Estimated by a model fitted to DFT

crystal & theory & remark & ideal work of separation [J m⁻²] \\
\hline
Fm-3m LuS(100) on P42/n Hf3Ge(100) & surrogate r2SCAN+rVV10 & - & 2.47 \\
Fm-3m NaCl(100) on P21/m Bi2In4S9(100) & surrogate r2SCAN+rVV10 & - & 0.2 \\
trigonal CaI2(0001)/monoclinic As2Te3(001) stack & surrogate r2SCAN+rVV10 & - & 0.2 \\
Fm-3m Ir2P(100) on I-42d ZnSiAs2(100) & surrogate r2SCAN+rVV10 & this method failed a lab check: work of separation & 3.35 \\
rhombohedral Ti8C5(0001)/trigonal Ta2C(0001) stack & surrogate r2SCAN+rVV10 & - & 6.23 \\
hexagonal Er(0001)/cubic TiRu(111) stack & surrogate r2SCAN+rVV10 & - & 3.96 \\
In(101) bonded to α-cristobalite-structured SiO2(111) & surrogate r2SCAN+rVV10 & this method failed a lab check: a work of adhesion's change between two substrates & 0.53 \\
cubic Ca(111)/trigonal Ge2As2Te5(0001) stack & surrogate r2SCAN+rVV10 & this method failed a lab check: work of separation & 2.37 \\
cubic Fe(110)/cubic TiNiSn(110) stack & surrogate r2SCAN+rVV10 & this method failed a lab check: work of separation & 4.35 \\
P213 RuSi(100) on Fm-3m CdO(100) & surrogate r2SCAN+rVV10 & - & 2.15 \\
Pm-3m SrHg(100) on Fm-3m HfC(100) & surrogate r2SCAN+rVV10 & - & 1.44 \\
cubic Ta(111)/cubic Fe(111) stack & surrogate r2SCAN+rVV10 & - & 4.86 \\